Machine-learning estimates, not calculations

* monoclinic hafnia (space group P21/c), Te(O)–Sn(Hf): ML-HSE06 (remark: shallow levels aren't counted) (0/-2) charge transition level above the VBM 4.53 eV
* GaN (gallium nitride), F(N)–As(N): ML-estimated HSE06 (remark: shallow levels aren't counted) (+2/0) charge transition level above the VBM 2.37 eV